Estimated by a model fitted to DFT

estimated r2SCAN+rVV10 predicts that Li2AgSb(110) with an Al(110) overlayer (remark: this method failed a lab check: work of separation) has an interface separation energy of 1.2 J/m2.